Formula; Space group; Case; Theory; Remark; Result
Mg2AlTaN4; Pmn2_1, orthorhombic; -; ML-r²SCAN; -; static permittivity 9.2
GeSe (001) [Pnma] deposited on BaO (100) [Fm-3m]; -; -; ML-r2SCAN+rVV10; this method failed a lab check; work of separation 0.64 J/m²
amorphous Ga0.33Sn0.29Ge0.28Zn0.1O1.735; -; -; ML-r²SCAN; a learned potential made the glass; static dielectric constant 11.7
AgInTeSe; Cc, monoclinic; strontium incorporated on the silver sublattice; ML-HSE06; further charges may be stable; transition level above valence band (+1/0) 0.92 eV
MnPt4Zn3; P4/mmm; -; ML-r²SCAN; -; shear modulus 74 GPa
amorphous HfTiO4/monolayer MoTe2 interface; -; -; ML-r2SCAN with hybrid band edges; "a learned potential made the glass; this method failed a lab check"; electron barrier 0.57 eV
K3NbO4; C2/m, monoclinic; at 300 K; ML-r²SCAN; -; isotopically pure lattice thermal conductivity 0.85 W/(m K)
β-Ga2O3 (-201) covered by HfN; -; -; ML-r2SCAN with HSE06 band edges; this method failed a lab check; electron barrier -0.31 eV
Sr3V2CrSiP3O18; C2/c, monoclinic; -; ML-r2SCAN+U and HSE06; -; static permittivity 11.1
Mg2WMoN4(10-11); P-6m2, hexagonal; from the bulk band edges; ML-r²SCAN; -; ionization energy 3.47 eV
CsK3CdAsP; R3m, rhombohedral; cadmium-on-cesium antisite, in the growth that favours it most; ML-r2SCAN+rVV10 with HSE06 band edges; further charges may be stable; formation energy with Fermi level in mid gap 1.18 eV
MgTa2O6 (100) [P4_2/mnm]/BaMg2Bi2 (0001) [P-3m1] heterojunction; -; -; ML-r2SCAN+rVV10 with HSE06 band edges; -; valence offset (film less substrate) -4.49 eV
amorphous Sn52Zn38Fe10 oxide; -; -; ML-r2SCAN+rVV10; a learned potential made the glass; Young's modulus 117 GPa
La2YCuS5; Pnma, orthorhombic; -; ML-r²SCAN; without LO-TO splitting; top optical phonon 333 cm-1
Sc3TaO7; C2221; -; ML-r²SCAN; -; bulk modulus 179 GPa
amorphous Zr93La4Hf3 oxide; -; -; ML-r2SCAN+rVV10; a learned potential made the glass; formation energy -3.68 eV/atom
monolayer HfS2 supported on Ir (110); -; -; ML-r2SCAN+rVV10; -; unrelaxed work of separation 2.07 J/m²
Sm3FeAlS7; P63; (10-10) surface; ML-r²SCAN; -; surface energy 0.69 J/m2
Ga(SH)S; Pna2_1, orthorhombic; -; ML-r2SCAN+rVV10; -; predicted band gap 3.14 eV
YGa3(BS3)4; Pm-3m, cubic; -; ML-r²SCAN; -; static permittivity 13.1
Sm2Ga6Sn3Rh3; Cmcm, orthorhombic; -; ML-r²SCAN; -; shear modulus 50 GPa
C22H16N2; P-62m; -; ML-HSE06; -; predicted band gap 2.38 eV
MgCd4S5; P3m1, trigonal; at 300 K; ML-r²SCAN; -; isotopically pure lattice thermal conductivity 8.1 W/(m K)
Ta3Ca/amorphous Al2O3 gate stack, interfacial oxygen 7 nm⁻²; -; -; ML-r²SCAN; "a learned potential made the glass; this method failed a lab check"; effective work function 3.24 eV